Estimates from a network trained on simulations for materials that may not exist (not calculations)

compound  space group  theory  result
S₈H₈P₂Na₂O₁₄U  P-1, #2  ML-r2SCAN+U  effective mass of a hole (m*h) 15.1 m_0
C₁₀H₁₄Cl₂Ru  P-1, #2  ML-r2SCAN+rVV10  effective mass of a hole (m*h) 21.9 m_0
AlHTe  Pnnm  ML-r2SCAN+rVV10  effective mass of a hole (m*h) 0.88 m_0
Ni₂CuSbO₆  R3, #146  ML-r2SCAN+U  effective mass of a hole (m*h) 5.4 m_0
Ge₈H₇NO₃W  P2₁/m, #11  ML-r2SCAN+rVV10  effective mass of a hole (m*h) 1.23 m_0
NpLi₂N₂  P-3m1, #164  ML-DFT (r2SCAN)  effective mass of a hole (m*h) 4.9 m_0
Rb2(HCl2)Cl  Immm  ML-HSE06 with spin-orbit coupling where it matters, averaged at 300 K, over all directions  average effective mass of holes with the HSE06 hybrid functional 3.21 m_0
KPbScBr6  P-31c  ML-r2SCAN+rVV10  effective mass of a hole (m*h) 6.9 m_0
Ra2OBrF  Pmmm  ML-r2SCAN+rVV10  effective mass of a hole (m*h) 3.8 m_0
NiH24C28Br2N6  P-1  ML-r2SCAN+rVV10  effective mass of a hole (m*h) 10.2 m_0
AgRbFe2O6(O2)  P1  ML-r2SCAN+U  effective mass of a hole (m*h) 10.0 m_0
Rb2Ge2Se5  I-42m  ML-r2SCAN+rVV10  effective mass of a hole (m*h) 2.09 m_0
Mg₂RbCsP₂  P4mm, #99  ML-r2SCAN+rVV10  effective mass of a hole (m*h) 0.91 m_0
ErSI  Pmmn  ML-r2SCAN+rVV10  effective mass of a hole (m*h) 0.78 m_0
C₇H₃N₄At  P2₁, #4  ML-r2SCAN+rVV10  effective mass of a hole (m*h) 4.0 m_0
HgRaF₄  C2/c, #15  ML-DFT (r2SCAN)  effective mass of a hole (m*h) 5.6 m_0
ScNaSe₂  P-1, #2  ML-DFT (r2SCAN)  effective mass of a hole (m*h) 0.65 m_0
Cu₅Na₂RbAs₂S₉  Pnnm, #58  ML-r2SCAN+rVV10  effective mass of a hole (m*h) 1.68 m_0
Cu₃SrO₄  P6₃mc, #186  ML-DFT (r2SCAN)  effective mass of a hole (m*h) 1.92 m_0
Mn₂Cu₂SrO₇  P6₃mc, #186  ML-DFT (r2SCAN)  effective mass of a hole (m*h) 5.1 m_0
C6H8Cl2N4  C2/c  ML-r2SCAN+rVV10  effective mass of a hole (m*h) 5.2 m_0
MgZnH2Br2  I41/a  ML-r2SCAN+rVV10  effective mass of a hole (m*h) 3.04 m_0
AlS₃C₃N₃  P-31m, #162  ML-r2SCAN+rVV10  effective mass of a hole (m*h) 2.47 m_0
GaY₄SiO₈N  P2₁/c, #14  ML-DFT (r2SCAN)  effective mass of a hole (m*h) 6.4 m_0
K3La6AlZn4Se16  P-1  ML-r2SCAN+rVV10  effective mass of a hole (m*h) 1.47 m_0
copper selenate  Pnma, #62  ML-DFT (r2SCAN)  effective mass of a hole (m*h) 5.7 m_0
Ag₄GaSr₃CsTe₇  C2, #5  ML-r2SCAN+rVV10  effective mass of a hole (m*h) 0.56 m_0
Ti₂MgSi₄O₁₂  P1, #1  ML-r2SCAN+U  effective mass of a hole (m*h) 26.6 m_0
Co2MnMoO6  P21/c  ML-r2SCAN+U  effective mass of a hole (m*h) 3.5 m_0
Ni₂CuTi₂CaGe₂O₁₂  P1, #1  ML-r2SCAN+U  effective mass of a hole (m*h) 10.0 m_0
Ag2Ca2Zr2O7  P-31m  ML-DFT (r2SCAN)  effective mass of a hole (m*h) 3.01 m_0
CoGaK₆H₁₂  P2/m, #10  ML-DFT (r2SCAN)  effective mass of a hole (m*h) 43 m_0